compound & space group & functional & result \\
\hline
HfNiC & #189 & ML-r2SCAN meta-GGA & mass per unit volume 12.0 g/cc \\
Y3As2Te & Immm & ML-r2SCAN meta-GGA & ρλ 24.6 ×10⁻¹⁶ Ω m² \\
AgSbSnS4 & #74 & ML-r2SCAN meta-GGA & Debye temp. (from avg. phonon frequency) 319 K \\
Mg4In6Ni7Te4 & #31 & ML-r2SCAN+rVV10 & interband imaginary permittivity ε″ at 1 eV 22.6 \\
Cs3ScF6 & P4/mnc & ML-DD-r2SCANH with spin-orbit coupling & excess of the smallest direct bandgap over the fundamental bandgap at the DD-r2SCANH level 0.009 eV \\
PbGaCrCl6 & #149 & ML-r2SCAN+U+rVV10 shifted to the HSE06 gap & direct absorption onset at α = 10 μm⁻¹ 3.36 eV \\
C12H15Cl2CuN4O & #2 & ML-r2SCAN+rVV10 & crystal binding energy relative to isolated atoms 4.64 eV atom⁻¹ \\
Sr8Zr4Ga3CoO24 & #156 & ML-r2SCAN meta-GGA & magnon bandwidth W 10.2 meV \\